None of the values below was calculated or measured; each is a machine-learned estimate of what the named method would yield. Some random noise has been added.

With exchange and correlation described by ML-predicted r2SCAN, the relaxed work of separation for Si3N4(0001) (β-silicon nitride structure) covered first with N at a dose of 3.3e14 cm^-2 and then with Sn(100) (remark: not checked against measurements) is 0.4 J/m².
The film-substrate work of separation (including relaxation, with the impurity remaining on the surface where it is more stable) obtained with ML-predicted r2SCAN for TiN(001) on NiGe(111) (MnP structure) with an amount of Cl equivalent to 0.50 ML between them (remark: not checked against measurements) is 0.55 J/m².
With the ML-predicted r2SCAN functional, the dopant segregation energy (positive if the dopant prefers the semiconductor interior to every interface site) for the Cu_i defect where CaSi (CrB type) meets Si(110) (remark: an idealized interface) works out to about -1.15 eV.
Applied to the Pt(001)/α-cristobalite-type SiO2(111) stack with an amount of C equivalent to 3/4 ML between the layers (remark: not checked against measurements), ML-predicted r2SCAN gives the work of separation (relaxed, with the impurity staying on whichever surface gives the lower energy) as 0.0 J/m².
